Estimated by a model fitted to DFT

{"compound": "ferroelectric orthorhombic HfO2", "system": "Sn-for-Hf substitution adjacent to an O interstitial", "method": "estimated HSE06", "remark": "shallow levels aren't counted", "(0/2+) level relative to the valence band maximum [eV]": 0.98}
{"compound": "ordered Hf0.5Zr0.5O2", "space_group": "No. 7", "system": "N-for-O substitution adjacent to a P-for-Hf substitution, ordered alloy structure", "method": "surrogate HSE06", "remark": "shallow levels aren't counted", "(2+/4+) level relative to the valence band maximum [eV]": 1.89}
{"compound": "corundum (Al2O3)", "system": "As-for-O substitution adjacent to a N-for-O substitution", "method": "surrogate HSE06", "remark": "shallow levels aren't counted", "(3+/4+) level relative to the valence band maximum [eV]": 1.3}